Estimates from a network trained on simulations for real and hypothetical materials (not simulated directly)

an ML model of a dielectric-dependent hybrid+SOC gives the β-(Al₀.₃₇₅Ga₀.₆₂₅)₂O₃/β-AlIn₀.₅Ga₀.₅O₃ heterojunction, coherently strained to (001)-oriented β-Al₀.₅In₀.₂₅Ga₁.₂₅O₃ (remark: this method failed a lab check) a VBM of β-Al₀.₇₅Ga₁.₂₅O₃ relative to β-AlIn₀.₅Ga₀.₅O₃ of -0.1 eV.
ML-r2SCAN with HSE06's shift gives As₃₃Ge₂₅Se₄₂ glass (remark: a learned potential made the glass; this method failed a lab check) an estimated optical band gap (Tauc) of 1.2 eV.
ML-r2SCAN+rVV10 gives RaGaSnH (space group #156) a valence-band hole effective mass of 0.27 m_0.
ML-HSE predicts that ZnSiAsP(010) (space group #9) (from the bulk band edges) has an ionization potential (IP) of 5.6 eV.